Surrogate-model predictions

## garnet Y$_{3}$Al$_{5}$O$_{12}$, interstitial Ta diffusion, 2+ charge state
surrogate DFT (r2SCAN) results
migration barrier: 1.35 eV

## 4H-carborundum, Se-P pair ($\mathrm{Se_{Si}}$–$\mathrm{P_{Si}}$)
estimated hybrid DFT (HSE06) results
pair binding energy (isolated defects minus complex) for ($\mathrm{P_{Si}}$-$\mathrm{Se_{Si}}$) (q = -1) formed from $\mathrm{P_{Si}}$ (q = +1) + $\mathrm{Se_{Si}}$ (q = 0) + 2 e⁻: 0.5 eV

## β-gallia in C2/m, Sn-Ca pair ($\mathrm{Sn_{Ga}}$–$\mathrm{Ca_{Ga}}$)
ML-hybrid DFT (HSE06) results
remark: shallow levels aren't counted
(1+/0) defect level above the top of the valence band: 0.48 eV

## zincblende indium monophosphide in F$\bar{4}$3m, Ga-Al pair ($\mathrm{Ga_{P}}$–$\mathrm{Al_{In}}$)
surrogate hybrid DFT (HSE06) results
remark: shallow levels aren't counted
(1+/0) defect level above the top of the valence band: 0.55 eV

## hafnium dioxide in Pca2$_{1}$, Zr-Si pair ($\mathrm{Zr_{Hf}}$–$\mathrm{Si_{O}}$)
estimated hybrid DFT (HSE06) results
remark: shallow levels aren't counted
(4+/2+) defect level above the top of the valence band: 2.79 eV

## 3C-gallium monophosphide, Cd-Be pair ($\mathrm{Cd_{Ga}}$–$\mathrm{Be_{Ga}}$)
ML-predicted hybrid DFT (HSE06) results
pair binding energy (isolated defects minus complex) for E$_{F}$ at the CBM: -0.29 eV

## cubic scandium(III) oxide, sodium substituting for scandium complexed with sulfur substituting for oxygen
ML-hybrid DFT (HSE06) results
pair binding energy (isolated defects minus complex) for E$_{F}$ at midgap: 0.39 eV

## rutile GeO2 in P42/mnm, In on Ge's site next to a vacancy of Ge
surrogate hybrid DFT (HSE06) results
remark: shallow levels aren't counted
(1+/0) defect level above the top of the valence band: 0.4 eV